Estimated by a model fitted to DFT

## hafnium zirconate in Pc, no. 7, Cr–O complex (Cr_i–O_i), an ordered alloy
ML-estimated HSE06 results
remark: shallow levels aren't counted
ε(2-/3-) − Ev: 5.1 eV

## β-trisilicon tetranitride, B–N complex (BSi–NSi)
surrogate HSE06 results
remark: shallow levels aren't counted
ε(2+/+) − Ev: 0.02 eV

## bixbyite In2O3 in Ia-3, Be on In's site next to Mo on In's site
estimated HSE06 results
remark: shallow levels aren't counted
ε(2+/+) − Ev: 2.06 eV

## α-quartz SiO2 in P3221, Nb on Si's site next to interstitial F
ML-HSE06 results
complex binding energy (positive if bound) for Nb_Si^0 + F_i^- -> (Nb_Si–F_i)^-: 0.81 eV

## calcium difluoride in Fm-3m, no. 225, interstitial Pd (Pd_i) diffusion, fluorite-type, charge state 0
ML-r²SCAN results
migration barrier: 0.8 eV

## indium gallium zinc oxide in P2/m, no. 10, N–Si complex (NO–SiO), an ordered alloy
ML-predicted HSE06 results
complex binding energy (positive if bound) for N_O^- + Si_O^0 -> (N_O–Si_O)^-: 0.82 eV

## rutile tin(IV) oxide, Ta–Co complex (Ta_Sn–Co_i)
ML-estimated HSE06 results
remark: shallow levels aren't counted
ε(3+/2+) − Ev: 1.65 eV

## HfSiO4 in I41/amd, Nb on Si's site next to P on O's site
ML-estimated HSE06 results
complex binding energy (positive if bound) for Nb_Si^- + P_O^- -> (Nb_Si–P_O)^2-: 0.28 eV

## h-BN in P63/mmc, C on B's site next to Y on B's site
ML-predicted HSE06 results
complex binding energy (positive if bound) for Fermi level in the middle of the gap: 0.94 eV

## rhombohedral lanthanum aluminium oxide in R-3c, no. 167, La–Lu complex (LaO–LuAl)
surrogate HSE06 results
remark: shallow levels aren't counted
ε(3+/+) − Ev: 3.21 eV

## β-Ga2O3 in C2/m, In on Ga's site next to interstitial Cl
ML-estimated HSE06 results
remark: shallow levels aren't counted
ε(+/0) − Ev: 2.69 eV

## lithium metatantalate in R3c, no. 161, interstitial Na (Na_i) diffusion, rhombohedral, charge state +1
ML-predicted r²SCAN results
migration barrier: 1.59 eV

## theta-aluminum(III) oxide, K–N complex (KAl–NO)
ML-estimated HSE06 results
remark: shallow levels aren't counted
ε(2+/+) − Ev: 1.3 eV

## cubic diamond (carbon), Be–Fe complex (Be_C–Fe_i)
ML-estimated HSE06 results
complex binding energy (positive if bound) for Be_C^2- + Fe_i^+ -> (Be_C–Fe_i)^-: 3.56 eV

## hexagonal lanthanum sesquioxide, N–Li complex (N_O–Li_i)
surrogate HSE06 results
complex binding energy (positive if bound) for N_O^5+ + Li_i^+ -> (N_O–Li_i)^6+: -0.19 eV

## monoclinic HfO2 in P21/c, P on O's site next to interstitial O
ML-estimated HSE06 results
complex binding energy (positive if bound) for Fermi level at the host's own trapped hole's level: 0.16 eV

## diamond cubic Si in Fd-3m, Pd on Si's site next to S on Si's site
ML-predicted HSE06 results
complex binding energy (positive if bound) for Pd_Si^- + S_Si^+ -> (Pd_Si–S_Si)^0: 1.72 eV

## cubic Y2O3 in Ia-3, Ta on Y's site next to interstitial H
estimated HSE06 results
remark: shallow levels aren't counted
Ec − ε(3+/+): 2.81 eV

## titanium(IV) oxide in P42/mnm, no. 136, interstitial P (P_i) diffusion, rutile, charge state +1
surrogate r²SCAN results
migration barrier: 1.08 eV

## MgO in Fm-3m, Ag on Mg's site next to C on O's site
estimated HSE06 results
complex binding energy (positive if bound) for neutral pair from neutral constituents: 1.55 eV

## wurtzite aluminium nitride, Sn–Ta complex (SnAl–TaAl)
estimated HSE06 results
remark: shallow levels aren't counted
ε(2+/+) − Ev: 3.27 eV

## zinc-blende indium monophosphide in F-43m, no. 216, complex formed by O on the P site and a vanadium interstitial defect
estimated HSE06 results
remark: shallow levels aren't counted
ε(+/0) − Ev: 1 eV

## zinc-blende gallium(III) antimonide in F-43m, no. 216, F–La complex (FSb–LaGa)
ML-predicted HSE06 results
remark: shallow levels aren't counted
ε(2+/0) − Ev: 0.19 eV

## tin(II) oxide in P4/nmm, no. 129, interstitial Pd (Pd_i) diffusion, tetragonal, charge state 0
ML-r²SCAN results
migration barrier: 0.72 eV

## zinc monosulfide in F-43m, no. 216, vacancy-mediated N diffusion on the S sublattice, zinc-blende, charge state -1
ML-estimated HSE06 results
migration barrier: 2.68 eV

## cubic cadmium(II) telluride, P–Co complex (P_Te–Co_i)
ML-HSE06 results
complex binding energy (positive if bound) for P_Te^- + Co_i^2+ -> (P_Te–Co_i)^+: 0.88 eV

## zinc-blende GeSi in F-43m, no. 216, C–Be complex (C_Si–Be_i), an ordered alloy
ML-estimated HSE06 results
remark: shallow levels aren't counted
ε(+/0) − Ev: 0.2 eV

## 4H-carborundum in P63mc, no. 186, Al–Ge complex (AlC–GeSi)
ML-estimated HSE06 results
complex binding energy (positive if bound) for Al_C^2+ + Ge_Si^0 -> (Al_C–Ge_Si)^2+: 0.23 eV

## ZrSiO4 in I41/amd, Nb on Si's site next to Y on Zr's site
ML-estimated HSE06 results
complex binding energy (positive if bound) for Nb_Si^0 + Y_Zr^- -> (Nb_Si–Y_Zr)^-: 0.16 eV

## zinc monoselenide in F-43m, no. 216, interstitial Sc (Sc_i) diffusion, zinc-blende, charge state +3
estimated r²SCAN results
migration barrier: 1.36 eV

## wurtzite zinc monoxide in P63mc, no. 186, Sn–K complex (Sn_Zn–K_i)
ML-estimated HSE06 results
remark: shallow levels aren't counted
Ec − ε(2+/+): 0.52 eV

## ZnTe in F-43m, N on Te's site next to interstitial Fe
ML-HSE06 results
remark: shallow levels aren't counted
ε(+/0) − Ev: 0.74 eV